Output of a DFT surrogate for known or invented materials (not calculations)

According to ML-r2SCAN meta-GGA, the (10-2) surface of CaH4As2O8 [P-1] has an ionization energy of 7.6 eV.
According to ML-r²SCAN+rVV10, the (001) surface of Li2HgGeTe4 [I-42m] has an ionization energy of 4.8 eV.
At the ML-r²SCAN+rVV10 level, the (112) face of Si6Te2F12 [I-4] shows an ionization energy of 6.4 eV.
At the ML-r2SCAN meta-GGA level, the (001) face of Sc3Nb9As2O23 [C2] shows an ionization energy of 4.8 eV.